Output of a DFT surrogate (not first-principles results).

formula  space group  case  method  remark  result
PtZrO4  Cmmm  neutral O vacancy, O-rich  ML-DFT (r2SCAN)  -  formation energy 3.00 eV
FeNiAg₂  Fm-3m  (331) surface  ML-DFT (r2SCAN)  -  work function 4.36 eV
PdSiSb  Pbca  (011) surface  ML-DFT (r2SCAN)  -  work function 4.72 eV
Ni₇PdSi₈  P-1  (010) surface  ML-RPBE  -  work function 4.59 eV
B in Rh at 800 K  -  -  ML-DFT (r2SCAN)  -  free energy of segregation to grain boundaries -1.14 eV
1L-PdSe₂ on an Ag(110) electrode  -  -  ML-r2SCAN+rVV10  -  unrelaxed work of separation 1.00 J/m²
HfO₂/crystalline V₃TaN₄ interface  -  -  ML-DFT (r2SCAN)  a learned potential made the glass; this method failed a lab check  effective work function 3.81 eV
Li₄Mn₃Ti₂O₁₀  P-1  (001) surface, from the bulk band edges  ML-r2SCAN+U  -  ionization potential 4.22 eV
cubic CdS(110)/hexagonal AlN(10-10) heterojunction  -  -  ML-r2SCAN+rVV10 with HSE06 band edges  -  valence offset (film less substrate) 0.79 eV
LiCrSnS₄  Imma  (101) surface  an ML model of the study of adsorption in HSE06 (starting from r2SCAN's structures)  -  adsorption energy of H by HSE06 -0.75 eV
Rb₆MgSc₄TiS₁₂  P2/m  (10-1) surface  ML-DFT (r2SCAN)  -  surface energy 0.32 J/m2
Sn(100) on NbC(001) (rock salt structure)  -  -  ML-r2SCAN+rVV10  this method failed a lab check  work of separation 1.14 J/m²
Hg₂ZnSe₃  Cc  -  ML-r2SCAN and r2SCAN+rVV10  -  electronic permittivity 10.7
amorphous Co59Ge41 oxide  -  -  ML-r2SCAN+rVV10  a learned potential made the glass  formation energy -1.75 eV/atom
Hf–Y–O–N glass (33.8 at.% Hf, 5.5 at.% Y, 30.3 at.% O and 30.3 at.% N)  -  -  ML-r2SCAN+rVV10  a learned potential made the glass  density 9.38 g/cm³
Ba₇Ir₁₂B₁₂  R-3m  -  ML-DFT (r2SCAN)  -  plasma frequency 1.79 eV
SiO₂/Co interface  -  -  ML-DFT (r2SCAN)  a learned potential made the glass; this method failed a lab check  effective work function 4.24 eV
NaGaTe₂  I-42d  -  ML-HSEsol  -  electronic permittivity 5.93
ZnCr₆CoN₂  Cmcm  (010) surface  ML-DFT (r2SCAN)  -  work function 4.30 eV
amorphous Si37La29Ta20Al14 oxide  -  -  ML-DFT (r2SCAN)  a learned potential made the glass  formation energy -3.22 eV/atom
LaPt2Sn2Ag  Pmn21  -  an ML model of the bands' velocities (r2SCAN, with PBEsol's spin-orbit correction)  -  plasma energy in r2SCAN 3.81 eV
Ba6ZnRu2O12  C2/m  -  ML-DFT (r2SCAN)  -  predicted band gap 1.38 eV
GaGeSiSe glass (atomic ratio Ga:Ge:Si:Se = 61:15:19:5)  -  -  ML-r2SCAN+rVV10  a learned potential made the glass  density 5.07 g/cm³
MgGa₇Fe₂  C2/m  -  ML-DFT (r2SCAN)  -  plasma frequency 2.77 eV
CaLaAgSeS₂  Cmcm  -  ML-r2SCAN+rVV10  without LO-TO splitting  highest zone-center phonon 262 cm-1
Ba₂Ra₃CaS₆  C2/m  -  ML-r2SCAN and r2SCAN+rVV10  -  static dielectric constant 13.3
W₂₀.₄In₃.₈Si₃O₇₂.₈ glass  -  -  ML-r2SCAN+rVV10  a learned potential made the glass  density 5.27 g/cm³
Al2CrBi2TeO12  P21  -  ML-r2SCAN+rVV10  -  mean lattice thermal conductivity with one isotope of each element at 300 K by the Boltzmann equation in r2SCAN 6.7 W/(m K)
In2Ti2S9  R3  -  ML-r2SCAN+rVV10  -  electron effective mass 1.89 m_e
Sr₀.₇Ga₀.₃O₁.₁₅/GaN  -  -  ML-r2SCAN with hybrid band edges  a learned potential made the glass; this method failed a lab check  electron barrier 1.24 eV
Tb(OH)₂Cl  P2₁/m  -  ML-DFT (r2SCAN)  -  static dielectric constant 9.5
As₄Se₄  P2₁/c  (111) surface  ML-r2SCAN+rVV10  -  ionization potential 5.45 eV